These calculated values have been blurred a little, so none is exact.

Here the bulk-to-interface segregation energy ΔE_seg (Si0.5Ge0.5 bulk reference) for Li_i at the Si0.5Ge0.5/Si(110) heterointerface (0.6×10¹⁴ per cm²) (remark: the alloy is an ordered stand-in) is given by approximate r2SCAN meta-GGA as 0.0 eV.
The entry for a ZrNi/Si(110) Schottky junction (remark: this method failed its lab check) records the approximate r²SCAN with HSE06 band edges electron barrier height as about 0.5 eV.
Property: metastable (-2/-3) level's depth below the conduction band minimum; system: W on Hf's site in monoclinic HfO2 (P21/c) (remark: some electrons of W_Hf(-3) may be the host's own); approximate HSE06 hybrid DFT value: about 0.5 eV.
Our approximate HSE06 hybrid DFT estimate of the bulk-to-interface segregation energy ΔE_seg (Si0.75Ge0.25 bulk reference) for B_Ge or B_Si at the Si0.75Ge0.25/Si(110) interface (1.19×10¹⁴ per cm²) (remark: the alloy is an ordered stand-in) is 0.06 eV.
